Surrogate-model predictions

ML-r²SCAN+rVV10 gives I4/mmm Ba2ZnN2(101) on Fm-3m ThO2(111) a work of separation (WoS) of 0.36 J m⁻².
ML-r²SCAN+rVV10 gives the LaRu2(111) [Fd-3m]/Co2B(110) [I4/mcm] interface a work of separation (WoS) of 3.71 J m⁻².
ML-r²SCAN+rVV10 predicts that the HoRh(110) [Pm-3m]/HfSe3(001) [P2_1/m] interface (remark: this method failed a lab check: work of separation) has a work of separation (WoS) of 1.8 J m⁻².
ML-r²SCAN+rVV10 predicts that the V6Si5(110) [Ibam]/OsAl2(101) [I4/mmm] interface (remark: this method failed a lab check: work of separation) has a work of separation (WoS) of 3.54 J m⁻².